A fitted model's guesses for possibly hypothetical materials (not simulated directly)

Formula	Method	Remark	Valence-band offset (first layer minus the second layer) [eV]
In0.0625Al0.375Ga0.5625N/In0.3125Al0.4375Ga0.25N heterojunction, (0001) orientation, at the in-plane lattice constant of GaN	ML-HSE06+SOC	this method failed a lab check	-0.28
In0.1875Ga0.8125As0.1875P0.8125/GaAs1−xPx (x = 0.8125) heterojunction, (001) orientation, at the in-plane lattice constant of GaAs	ML-HSE06+SOC	this method failed a lab check	-0.07